# Estimates from a network trained on simulations

1. cubic Al3 Ir1 (Pm-3n): ML-r²SCAN, quasi-harmonic to first order average linear CTE at 300 K (r2SCAN) 8.4 ppm/K
2. hexagonal Al2 C1 V2 Zn1 (P6₃/mmc): ML-r²SCAN, quasi-harmonic to first order average linear CTE at 300 K (r2SCAN) 9.3 ppm/K
3. monoclinic Ba1 Mn6 S8 Sr1 (Cc): ML-r²SCAN+rVV10, quasi-harmonic to first order average linear CTE at 300 K (r2SCAN) 9.8 ppm/K
4. orthorhombic Dy1 La3 O6 (Ibam): ML-r²SCAN, quasi-harmonic to first order average linear CTE at 300 K (r2SCAN) 7.4 ppm/K
5. tetragonal Co2 Sb1 (I4/mmm): ML-DFT (r2SCAN) direction-averaged coefficient of linear thermal expansion (CLTE) at 300 K 15.5 ppm/K
6. Hf6C2N5 (C2/m): ML-r²SCAN, quasi-harmonic to first order average linear CTE at 300 K (r2SCAN) 6.1 ppm/K
7. trigonal Bi1 Cr1 O6 Te1 (P-31c): ML-r²SCAN, quasi-harmonic to first order average linear CTE at 300 K (r2SCAN) 5.3 ppm/K
8. cubic Al4 Hf1 Ir8 Sc3 (Pm-3m): ML-r²SCAN, quasi-harmonic to first order average linear CTE at 300 K (r2SCAN) 7.5 ppm/K
9. monoclinic N1 Nb1 O1 (P2₁/c): ML-r²SCAN, quasi-harmonic to first order average linear CTE at 300 K (r2SCAN) 5.2 ppm/K
10. cubic Ta3 W1 (Fm-3m): ML-DFT (r2SCAN) direction-averaged coefficient of linear thermal expansion (CLTE) at 300 K 6.0 ppm/K
11. orthorhombic As2 Si1 (Pmma): ML-DFT (r2SCAN) direction-averaged coefficient of linear thermal expansion (CLTE) at 300 K 9.9 ppm/K
12. RbMgVO4 (Pnma): ML-r²SCAN, quasi-harmonic to first order average linear CTE at 300 K (r2SCAN) 16.2 ppm/K
13. cubic Ca1 Cd1 F6 Fr2 (Fm-3m): ML-r²SCAN, quasi-harmonic to first order average linear CTE at 300 K (r2SCAN) 16.8 ppm/K
14. tetragonal ordered GaSb₀.₅As₀.₅ (P-4m2): ML-r²SCAN+rVV10, quasi-harmonic to first order average linear CTE at 300 K (r2SCAN) 6.5 ppm/K
15. monoclinic Au6 Sc1 Zr2 (C2/m): ML-r²SCAN, quasi-harmonic to first order average linear CTE at 300 K (r2SCAN) 12.0 ppm/K
16. rhombohedral Co12 Ga3 Ge1 (R-3m): ML-r²SCAN, quasi-harmonic to first order average linear CTE at 300 K (r2SCAN) 12.6 ppm/K
17. tetragonal Ge1 P4 Si1 Zn2 (I-4): ML-r²SCAN, quasi-harmonic to first order average linear CTE at 300 K (r2SCAN) 5.7 ppm/K
18. hexagonal Ba1 Gd1 Si2 Zn2 (P6₃/mmc): ML-r²SCAN, quasi-harmonic to first order average linear CTE at 300 K (r2SCAN) 12.1 ppm/K
19. orthorhombic Bi2 O9 Y4 (Pbam): ML-r²SCAN, quasi-harmonic to first order average linear CTE at 300 K (r2SCAN) 4.5 ppm/K
20. Ac2HgO4 (C2/m): ML-r²SCAN, quasi-harmonic to first order average linear CTE at 300 K (r2SCAN) 9.2 ppm/K
21. monoclinic Mg2 O9 V4 (C2/c): ML-r²SCAN, quasi-harmonic to first order average linear CTE at 300 K (r2SCAN) 6.8 ppm/K
22. MgV3O8 (C2/m): ML-r²SCAN, quasi-harmonic to first order average linear CTE at 300 K (r2SCAN) 6.1 ppm/K
23. tetragonal Ge5 Pb9 S20 Th6 (P4mm): ML-r²SCAN, quasi-harmonic to first order average linear CTE at 300 K (r2SCAN) 11.1 ppm/K
24. MgS2O4 (I41/a): ML-r²SCAN+U direction-averaged coefficient of linear thermal expansion (CLTE) at 300 K 16.1 ppm/K